A fitted model's guesses for known or invented materials.

1. interface of GaAs0.9375P0.0625 with GaAs0.875P0.125 (substrate: GaP0.8125Sb0.1875(001)): ML-HSE06 with spin–orbit coupling estimated band gap of GaAs0.875P0.125 1.55 eV
2. Al0.25Ga0.75P/AlAs0.875P0.125 on In0.125Ga0.875As(001): ML-HSE06 with spin–orbit coupling estimated band gap of AlAs0.875P0.125 1.89 eV
3. interface of CdS0.1875Se0.8125 with In0.25Al0.75Sb (substrate: GaSb(110)): ML-HSE06 with spin–orbit coupling estimated band gap of In0.25Al0.75Sb 1.18 eV
4. interface of Al0.75Ga0.25Sb with Al0.0625Ga0.9375As0.4375Sb0.5625 (substrate: GaP(110)): ML-HSE06 with spin–orbit coupling estimated band gap of Al0.0625Ga0.9375As0.4375Sb0.5625 0.526 eV
5. interface of In0.125Al0.25Ga0.625Sb with In0.625Ga0.375As0.8125Sb0.1875 (substrate: GaP0.0625Sb0.9375(001)): ML-HSE06 with spin–orbit coupling estimated band gap of In0.625Ga0.375As0.8125Sb0.1875 0.183 eV
6. interface of In0.3125Al0.6875As with Al0.3125Ga0.6875As0.4375Sb0.5625 (substrate: InP(001)): ML-HSE06 with spin–orbit coupling estimated band gap of Al0.3125Ga0.6875As0.4375Sb0.5625 1.12 eV
7. In0.25Al0.25Ga0.5As/In0.1875Al0.1875Ga0.625As on InP(001): ML-HSE06 with spin–orbit coupling estimated band gap of In0.1875Al0.1875Ga0.625As 0.94 eV
8. interface of Ge0.875Sn0.125 with Si0.5Ge0.4375Sn0.0625 (substrate: Si0.75Ge0.25(001)): ML-HSE06 with spin–orbit coupling estimated band gap of Si0.5Ge0.4375Sn0.0625 0.71 eV
9. GaAs0.5Sb0.5/MgS0.625Te0.375 on GaAs(001): ML-HSE06 with spin–orbit coupling estimated band gap of MgS0.625Te0.375 2.32 eV
10. CdSe/Cd0.6875Mg0.3125S0.1875Se0.8125 on InAs(001): ML-HSE06 with spin–orbit coupling estimated band gap of Cd0.6875Mg0.3125S0.1875Se0.8125 1.99 eV
11. AlAs0.875Sb0.125/AlP0.125Sb0.875 on InP(001): ML-HSE06 with spin–orbit coupling estimated band gap of AlP0.125Sb0.875 1.16 eV
12. InAs/In0.875Al0.125As0.625P0.375 on InP(001): ML-HSE06 with spin–orbit coupling estimated band gap of In0.875Al0.125As0.625P0.375 0.97 eV
13. interface of GaSb with GaAs0.5625P0.4375 (substrate: In0.25Al0.75P(110)): ML-HSE06 with spin–orbit coupling estimated band gap of GaAs0.5625P0.4375 1.79 eV
14. InAs0.0625P0.9375/In0.6875Al0.1875Ga0.125As on GaSb(001): ML-HSE06 with spin–orbit coupling estimated band gap of In0.6875Al0.1875Ga0.125As 0.504 eV
15. interface of Al0.6875Ga0.3125Sb with Al0.5Ga0.5As0.9375Sb0.0625 (substrate: InP(001)): ML-HSE06 with spin–orbit coupling estimated band gap of Al0.5Ga0.5As0.9375Sb0.0625 1.32 eV
16. interface of In0.4375Ga0.5625As with Zn0.375Cd0.25Mg0.375Se0.9375Te0.0625 (substrate: GaAs(001)): ML-HSE06 with spin–orbit coupling estimated band gap of Zn0.375Cd0.25Mg0.375Se0.9375Te0.0625 2.16 eV
17. interface of In0.5Al0.5As with In0.625Al0.375P0.5Sb0.5 (substrate: GaP(001)): ML-HSE06 with spin–orbit coupling estimated band gap of In0.625Al0.375P0.5Sb0.5 0.64 eV
18. In0.9375Ga0.0625P0.4375Sb0.5625/Al0.5625Ga0.4375Sb on GaSb(110): ML-HSE06 with spin–orbit coupling estimated band gap of Al0.5625Ga0.4375Sb 1.21 eV
19. interface of Al0.1875Ga0.8125N with In0.25Al0.125Ga0.625N (substrate: GaN(0001)): ML-HSE06 with spin–orbit coupling estimated band gap of In0.25Al0.125Ga0.625N 2.54 eV
20. interface of In0.5Ga0.5As with CdSe (substrate: In0.55Ga0.45As(001)): ML-HSE06 with spin–orbit coupling estimated band gap of CdSe 1.31 eV
21. Al0.0625Ga0.9375As0.8125Sb0.1875/Ge on InP(001): ML-HSE06 with spin–orbit coupling estimated band gap of Ge 0.309 eV
22. interface of GaP0.625Sb0.375 with Zn (substrate: GaAs(001)): ML-HSE06 with spin–orbit coupling estimated band gap of Zn 1.12 eV
23. interface of InP with Ge (substrate: InP(110)): ML-HSE06 with spin–orbit coupling estimated band gap of Ge 0.234 eV
24. interface of In0.5Ga0.5As0.0625Sb0.9375 with In0.5Al0.0625Ga0.4375As (substrate: In0.0625Al0.9375P(001)): ML-HSE06 with spin–orbit coupling estimated band gap of In0.5Al0.0625Ga0.4375As 0.84 eV
25. interface of Si0.03125Ge0.96875 with Cd0.0625Mg0.9375S0.5625Se0.4375 (substrate: Al0.5625Ga0.4375As(110)): ML-HSE06 with spin–orbit coupling estimated band gap of Cd0.0625Mg0.9375S0.5625Se0.4375 3.70 eV
26. interface of In0.4375Al0.5625As0.4375P0.5625 with In0.1875Ga0.8125As0.875P0.125 (substrate: GaAs(110)): ML-HSE06 with spin–orbit coupling estimated band gap of In0.1875Ga0.8125As0.875P0.125 1.19 eV
27. interface of In0.375Ga0.625As0.3125P0.6875 with In0.375Ga0.625P (substrate: GaAs0.9375Sb0.0625(001)): ML-HSE06 with spin–orbit coupling estimated band gap of In0.375Ga0.625P 1.87 eV
28. Si0.4375Ge0.53125Sn0.03125/Ge on Si0.46875Ge0.53125(110): ML-HSE06 with spin–orbit coupling estimated band gap of Ge 0.571 eV
29. interface of GaAs with In0.125Ga0.875P (substrate: GaAs(001)): ML-HSE06 with spin–orbit coupling estimated band gap of In0.125Ga0.875P 1.76 eV
30. interface of In0.1875Al0.25Ga0.5625As with GaP (substrate: GaAs(001)): ML-HSE06 with spin–orbit coupling estimated band gap of GaP 1.57 eV
31. interface of Al0.3125Ga0.6875Sb with In0.625Ga0.375As0.5Sb0.5 (substrate: InP(110)): ML-HSE06 with spin–orbit coupling estimated band gap of In0.625Ga0.375As0.5Sb0.5 0.262 eV
32. interface of Al0.875Ga0.125As0.6875P0.3125 with Si0.53125Ge0.46875 (substrate: GaAs(001)): ML-HSE06 with spin–orbit coupling estimated band gap of Si0.53125Ge0.46875 0.89 eV